{"compound": "Y3N2I", "space_group": "P-3m1", "method": "ML-DFT-PBEsol", "enthalpy of formation [eV per atom]": -1.49}
{"compound": "CoNi2Tl4", "space_group": "#12", "method": "ML-DFT-r2SCAN", "plasma frequency [eV]": 3.46}
{"compound": "amorphous Si46La32Al22 oxide", "method": "ML-r²SCAN with HSE06's shift", "remark": "a learned potential made the glass; this method failed a lab check", "estimated Tauc gap [eV]": 6.44}
{"compound": "CaTi0.75Sn0.25O3/lead titanate (substrate: SrHf0.25Ti0.75O3(001))", "method": "an ML model of a dielectric-dependent hybrid+SOC", "remark": "this method failed a lab check", "conduction band offset (PbTiO3 relative to CaSn0.25Ti0.75O3) [eV]": -0.37}
{"compound": "Y3MgTa4Zn4Ni12", "space_group": "#216", "method": "ML-DFT-r2SCAN", "plasma frequency [eV]": 2.44}
{"compound": "Zr4Sn3Mo2O19", "space_group": "#189", "method": "ML-r²SCAN+rVV10", "estimated bandgap energy [eV]": 0.54}
{"compound": "(001) FrFe4AgS6 surface", "space_group": "#141", "method": "ML-r²SCAN+rVV10", "VBM depth below vacuum [eV]": 4.15}
{"compound": "TiIr2Cu", "space_group": "P4/mmm", "system": "(001) surface", "method": "ML-DFT-PBEsol", "WF [eV]": 4.51}
{"compound": "amorphous As57Ge11Se22Te10", "method": "ML-DFT-HSE06", "remark": "a learned potential made the glass", "estimated gap without tail states [eV]": 1.70}
{"compound": "α-Al(111)/rhombohedral barium hexafluorogermanate (01-12)", "method": "ML-r²SCAN+rVV10 with HSE06 band edges", "remark": "this method failed a lab check", "electron injection barrier [eV]": 1.46}
{"compound": "Ba(AsF6)2", "space_group": "#1", "system": "point defect Ge_As", "method": "ML-r²SCAN+rVV10 with HSE06 band edges", "remark": "further charges may be stable", "acceptor ionization energy (0/-) [eV]": 3.17}
{"compound": "vanadium nitride (100)/1L-α-In2Se3 (octahedral indium down) junction", "method": "ML-r²SCAN+rVV10", "rigid work of separation [J/m^2]": 0.75}
{"compound": "NaCo4SiGe", "space_group": "#65", "system": "silicon vacancy migration, path: the easiest", "method": "ML-r²SCAN on a learned potential's paths", "E_m [eV]": 1.87}
{"compound": "BiSc3Te6", "space_group": "R3m", "method": "ML-r²SCAN and r²SCAN+rVV10", "high-frequency dielectric constant ε_∞": 13.6}
{"compound": "a-Al0.63P0.24Na0.13O1.61", "method": "ML-r²SCAN+rVV10", "remark": "a learned potential made the glass", "modulus of elasticity in tension [GPa]": 90}
{"compound": "YIn/zinc telluride (110) interface", "method": "ML-DFT-r2SCAN", "interface energy per unit area [J/m^2]": -0.74}